Formula	Symmetry	System	Theory	Cl adsorption energy (BEEF-vdW) [eV]
NiMnTeS	R3m	(213̄1) surface	ML-BEEF-vdW, on RPBE's structures	-0.50